Surrogate-model predictions

| crystal | theory | remark | W_sep [J/m²] |
|---|---|---|---|
| cubic PdCu3(111) grown on tetragonal Hf3Te2(001) | surrogate r2SCAN+rVV10 | - | 1.04 |
| hexagonal NbB2(10-11) grown on 3C-Ag(100) | surrogate r2SCAN+rVV10 | - | 2.23 |
| TiAl3-type NbGa3(101) grown on hexagonal Y5Ge3(10-10) | surrogate r2SCAN+rVV10 | - | 2.69 |
| cubic Ir(110) grown on hexagonal La(0001) | surrogate r2SCAN+rVV10 | - | 4.72 |
| simple cubic Po(100) grown on α-Ga(111) | surrogate r2SCAN+rVV10 | - | 0.97 |
| face-centered cubic Pt(110) grown on hexagonal MoN(10-10) | surrogate r2SCAN+rVV10 | - | 3.81 |
| hexagonal LiO(10-12) grown on orthorhombic GaO2H(100) | surrogate r2SCAN+rVV10 | - | 1.71 |
| cubic perovskite RbCaF3(100) grown on cubic NaF(100) | surrogate r2SCAN+rVV10 | - | 0.84 |
| cubic TaC(100) grown on cubic InSb(100) | surrogate r2SCAN+rVV10 | this method failed a lab check: work of separation | 1.08 |
| orthorhombic IrSi(010) grown on tetragonal TiAl(001) | surrogate r2SCAN+rVV10 | - | 4.99 |
| orthorhombic SiS2(010) grown on antifluorite Na2O(110) | surrogate r2SCAN+rVV10 | - | 0.28 |
| cubic YSb(100) grown on B2 HoHg(110) | surrogate r2SCAN+rVV10 | - | 1.43 |
| MAX-phase Zr2InN(0001) grown on tetragonal LaCuOS(001) | surrogate r2SCAN+rVV10 | this method failed a lab check: work of separation | 2.65 |
| TaN(10-11) (P-62m) grown on B2 PrCd(100) | surrogate r2SCAN+rVV10 | - | 2.8 |
| cubic LaSn3(111) grown on cubic Na2S(111) | surrogate r2SCAN+rVV10 | this method failed a lab check: work of separation | 0.33 |
| cubic ScSb(100) grown on layered hexagonal MgMoN2(10-12) | surrogate r2SCAN+rVV10 | this method failed a lab check: work of separation | 1.5 |
| R-3m MoB2(10-14) on Fm-3m NaCl(100) | surrogate r2SCAN+rVV10 | this method failed a lab check: work of separation | 0.59 |
| tetragonal InGaSb2(001) [zincblende (100)] grown on trigonal HfSe2(0001) | surrogate r2SCAN+rVV10 | - | 0.31 |
| orthorhombic ZrTe5(021) grown on fcc Cu(100) | surrogate r2SCAN+rVV10 | - | 1.36 |
| Fd-3m HfMo2(110) on Pm-3m ThTe(110) | surrogate r2SCAN+rVV10 | - | 3.05 |
| I-42d ZnSnAs2(110) on P63/mmc WS2(0001) | surrogate r2SCAN+rVV10 | - | 0.23 |
| body-centered cubic Na(111) grown on cubic GeTe(110) | surrogate r2SCAN+rVV10 | this method failed a lab check: work of separation | 0.92 |
| Y(0001) on LaPO4(010) (monazite structure) | surrogate r2SCAN+rVV10 | this method failed a lab check: a work of adhesion's change between two substrates | 0.98 |
| P4/mmm Sr2Nb5O9(001) on P63/mmc AgCoO2(10-10) | surrogate r2SCAN+rVV10 | this method failed a lab check: work of separation | 1.36 |
| B2 TbZn(100) grown on tetragonal Co2B(110) | surrogate r2SCAN+rVV10 | - | 4.19 |
| rhombohedral KNdS2(10-14) grown on monoclinic BaBiO3(111) | surrogate r2SCAN+rVV10 | - | 1.1 |
| hexagonal TaB2(10-11) grown on high-temperature BaSiO3(001) | surrogate r2SCAN+rVV10 | this method failed a lab check: work of separation | 0.74 |
| cubic YN(100) grown on trigonal CaZn2P2(0001) | surrogate r2SCAN+rVV10 | - | 1.38 |
| tetragonal Hf2Si(001) grown on cubic Mg3NF3(100) | surrogate r2SCAN+rVV10 | this method failed a lab check: work of separation | 1.87 |
| P63/mmc Tm(0001) on F-43m CdTe(111)B | surrogate r2SCAN+rVV10 | this method failed a lab check: work of separation | 2.1 |
| I4/mmm NbGa3(112) on Cmcm TiSi2(010) | surrogate r2SCAN+rVV10 | - | 3.09 |
| cubic RuSi(100) grown on cubic ScPtSb(100) | surrogate r2SCAN+rVV10 | - | 2.92 |